formula & symmetry & system & functional & remark & result \\
\hline
CdSe/Ge interface (substrate: InP(001)) & - & - & ML-HSE06 + spin-orbit coupling & this method failed a lab check & electron barrier from the first layer into the second 0.18 eV \\
C75Mo25 glass (density 1.823 g/cm³) & - & - & ML-r2SCAN+rVV10 & a learned potential made the glass & Young's modulus 171 GPa \\
monolayer PdS2 on VN(100) & - & - & ML-r2SCAN+rVV10 with HSE06 band edges & this method failed a lab check & electron barrier 0.43 eV \\
barium chromium niobium oxide (Ba4CrNb3O12) & Im-3m, no. 229 & - & ML-DFT-HSE06 & - & estimated band gap 0.00 eV \\
47.1Ta2O5-26.5SiO2-26.5HfO2 glass (mol%) & - & - & ML-r2SCAN+rVV10 & a learned potential made the glass & Young's modulus 90 GPa \\
calcium yttrium scandium telluride (Ca5Y9Sc6Te20) & Pm-3m, no. 221 & - & ML-DFT-r2SCAN & - & estimated band gap 0.00 eV \\
In32Se52Te16 glass & - & - & ML-r2SCAN+rVV10 & a learned potential made the glass & density 5.52 g/cm³ \\
As27Te47Se26 glass & - & - & ML-r2SCAN+rVV10 & a learned potential made the glass & formation energy 0.07 eV/atom \\
51.7Lu2O3-17.8Nb2O5-30.5ZrO2 glass (mol%) & - & - & ML-r2SCAN+rVV10 & a learned potential made the glass & density 7.61 g/cm³ \\
40.8Nb2O5-59.2HfO2 glass (mol%) & - & - & ML-r2SCAN+rVV10 & a learned potential made the glass & formation energy -3.19 eV/atom \\
MgP3 & Cm & (021) surface & ML-r2SCAN+rVV10 & - & surface energy 0.88 J/m2 \\
Pb(111)/YAlO3(100) interface & - & - & ML-r2SCAN+rVV10 & this method failed a lab check & work of separation 0.59 J/m² \\